Estimates, from a fitted model

For each compound: ML-estimated bulk modulus B [GPa]; ML-estimated volume per atom [Å³ per atom]; ML-estimated Debye temperature [kelvin]; ML-estimated formation enthalpy [eV/atom]
HgGa2O4 | 160, 11.86, 327, -1.72
ZnSc3 | 65, 21.5, 342, -0.29
Cr2Ni | 200, 11.69, 509, 0.03
Pb2SnEr2O9 | 159, 12.97, 367, -2.27
Al6O | 88, 17.42, 516, -0.58
TiAuAl1.8Sn0.2 [P4/mmm, #123] | 125, 16.46, 335, -0.51
FeGdP3 | 119, 16.20, 445, -0.93
Cs3Al2Br9 | 9.1, 37.1, 110, -1.80
PrP12Rh4 | 164, 15.65, 500, -0.72
InCdN3Si | 163, 12.93, 465, -0.52
ZrSi0.95Ti0.05O4 | 225, 10.84, 718, -3.50
CeK3P2 | 25.6, 31.6, 227, -0.85
Pd23K4 [Pm-3n, #223] | 125, 17.46, 286, -0.04
NbAlTe3 | 34.1, 28.0, 186, -0.60
Ba(W3O4)2 | 157, 12.81, 355, -1.82
TiW2O8 | 79, 16.56, 336, -2.46
Zr1.4Ni2Sn1.6 | 138, 17.04, 352, -0.63
NdFeSbO0.93F0.07 | 83, 19.03, 279, -1.78
Cr0.8Se0.2MoO3 | 188, 10.71, 540, -2.08
C3N | 40.2, 11.20, 520, 0.19
Na0.085Li0.765TaMn0.075O3 | 148, 11.02, 479, -2.91
NdO2 | 156, 13.93, 412, -3.24
In6Zn2Se11 | 37.0, 27.0, 204, -0.69
Y4O3 [R-3m, #166] | 119, 16.69, 418, -2.72